Surrogate-model predictions

crystal	method	remark	result
V<sub>6</sub>Si<sub>5</sub>(011) on PtGe<sub>2</sub>(101)	ML-estimated r2SCAN+rVV10	-	ideal work of separation (W<sub>sep</sub>) 2.54 J/m2
Ru(0001) on ilmenite-type CaSnO<sub>3</sub>(0001)	ML-estimated r2SCAN+rVV10	this method failed a lab check: work of separation	ideal work of separation (W<sub>sep</sub>) 0.81 J/m2
PtSb(10-10) on hexagonal NbN(10-11)	ML-estimated r2SCAN+rVV10	-	ideal work of separation (W<sub>sep</sub>) 2.29 J/m2
monoclinic MoO<sub>2</sub>(10-1) on Hf(10-11)	ML-estimated r2SCAN+rVV10	-	ideal work of separation (W<sub>sep</sub>) 4.08 J/m2
Au(110) on ScPt(110)	ML-estimated r2SCAN+rVV10	-	ideal work of separation (W<sub>sep</sub>) 2.82 J/m2
TiSe(10-10) on Ge(111)	ML-estimated r2SCAN+rVV10	this method failed a lab check: work of separation	ideal work of separation (W<sub>sep</sub>) 1.25 J/m2
P6322 Ni3N(0001) on F-43m GaAs(111)B	ML-estimated r2SCAN+rVV10	this method failed a lab check: work of separation	ideal work of separation (W<sub>sep</sub>) 2.87 J/m2
cubic ZrO<sub>2</sub>(111) on ScCl<sub>3</sub>(0001)	ML-estimated r2SCAN+rVV10	-	ideal work of separation (W<sub>sep</sub>) 0.33 J/m2
hexagonal C(0001) on Pd<sub>2</sub>Ge(10-10)	ML-estimated r2SCAN+rVV10	-	ideal work of separation (W<sub>sep</sub>) 0.58 J/m2
TiGa<sub>3</sub>(101) on tetragonal HfO<sub>2</sub>(101)	ML-estimated r2SCAN+rVV10	this method failed a lab check: work of separation	ideal work of separation (W<sub>sep</sub>) 0.99 J/m2
Ni<sub>3</sub>Sn<sub>4</sub>(001) on Mg<sub>2</sub>Sn(111)	ML-estimated r2SCAN+rVV10	this method failed a lab check: work of separation	ideal work of separation (W<sub>sep</sub>) 1.11 J/m2
TiSi(210) on Sr<sub>3</sub>GeO(010)	ML-estimated r2SCAN+rVV10	this method failed a lab check: work of separation	ideal work of separation (W<sub>sep</sub>) 1.36 J/m2
Mo<sub>3</sub>Te<sub>4</sub>(10-11) on CaPtO<sub>3</sub>(001)	ML-estimated r2SCAN+rVV10	this method failed a lab check: work of separation	ideal work of separation (W<sub>sep</sub>) 1.04 J/m2
Al(111) on BeAl2O4(101) (olivine structure)	ML-estimated r2SCAN+rVV10	this method failed a lab check: a work of adhesion's change between two substrates	separation work 1.14 J/m2
P-3m1 TiTe2(0001) on P63/mmc K3Sb(0001)	ML-estimated r2SCAN+rVV10	this method failed a lab check: work of separation	ideal work of separation (W<sub>sep</sub>) 0.53 J/m2
P63/mmc Mo2GaC(0001) on P-4m2 InGaSb2(100) [zincblende (110)]	ML-estimated r2SCAN+rVV10	this method failed a lab check: work of separation	ideal work of separation (W<sub>sep</sub>) 2.75 J/m2
P63/mmc Zr(0001) on P-3m1 TiTe2(0001)	ML-estimated r2SCAN+rVV10	-	ideal work of separation (W<sub>sep</sub>) 2 J/m2
RuO<sub>2</sub>(110) on TaB(010)	ML-estimated r2SCAN+rVV10	-	ideal work of separation (W<sub>sep</sub>) 5.29 J/m2
ZrC(001) (rock salt type)/Cu<sub>3</sub>Au(111) interface	ML-estimated r2SCAN+rVV10	this method has passed no lab check, and failed one on pairs that react	separation work 2.18 J/m2
Im-3m Mo(110) on P4/mmm TaRu(101)	ML-estimated r2SCAN+rVV10	-	ideal work of separation (W<sub>sep</sub>) 5.67 J/m2
Si<sub>3</sub>N<sub>4</sub>(10−10) (β-silicon nitride structure)/Ca(111) interface	ML-estimated r2SCAN+rVV10	this method failed its lab check	separation work 1.9 J/m2
Ir<sub>2</sub>Si(001) on Ca<sub>3</sub>PN(110)	ML-estimated r2SCAN+rVV10	this method failed a lab check: work of separation	ideal work of separation (W<sub>sep</sub>) 2.21 J/m2
CuAl(001) on LiNbO<sub>2</sub>(0001)	ML-estimated r2SCAN+rVV10	this method failed a lab check: work of separation	ideal work of separation (W<sub>sep</sub>) 0.97 J/m2
Lu<sub>2</sub>Si<sub>2</sub>O<sub>7</sub>(010) on BaS(100)	ML-estimated r2SCAN+rVV10	-	ideal work of separation (W<sub>sep</sub>) 1.01 J/m2